SrGa2GeO6 [C2/c] by ML-r²SCAN → gap to the next-higher conduction band 2.3 eV
CaGa2Sb2O7 [R32] by ML-r2SCAN shifted to the HSE06 gap → RI at 589 nm (polarization ⊥ c) 2.0
Ba6Cu15Ni15Ag3Pt4 [P4mm] by ML-r²SCAN → ε″ (interband, 2 eV) 16
C5H4BaN2O5 [P-1] by ML-r2SCAN and r2SCAN+rVV10 → largest ω_LO among the polar modes 3472 cm^-1
SiGe6Sb2Te7Se3 [P-4], at 300 kelvin by ML-r²SCAN → heat-capacity-weighted anharmonic linewidth (% of frequency) 2.7
NaTi2SbO6 [P2_1] by ML-r²SCAN → predicted V(dE_g/dV) 1.7 eV
Ra2CuTeO6 [C2/m], at 300 kelvin by ML-r²SCAN → κ-weighted median phonon speed 2.1 km s⁻¹
amorphous Si0.61Zr0.3Hf0.09O2 by ML-r2SCAN with HSE06's shift (remark: a learned potential made the glass; this method failed a lab check) → index of refraction (n) for 633 nm light 1.71
SiSn (62.5% Sn)/Ge, strained to Si (001) by ML-HSE06+SOC → predicted E_g(Ge) 0.48 eV
SrSeAsBi [F-43m] by ML-r2SCAN+rVV10 → F_vib(298 K) -60 meV atom⁻¹
K3PdIn3O8 [R-3m] by ML-r²SCAN → electronic contribution to the polarizability 25 Å³ per formula unit
WP2Se7 [C2] by ML-r2SCAN+rVV10 → Θ_D from the first moment of the phonon DOS 358 K
PbAsMoO6 [P4_2nm] by ML-HSE → reflectance in the transparent region below the gap 0.16
AlSiCO [P3m1] by ML-r²SCAN → maximum longitudinal piezoelectric strain constant 3 pC/N
CdAl2SnAs4 [I-4] by ML-r2SCAN shifted to the HSE06 gap+SOC → threshold energy for direct absorption of 10 per micrometer 2.4 eV
Li2Fe(HAsO4)(AsO4) [P-1] by ML-r2SCAN+U → mean-field transition temperature T_MF 32 K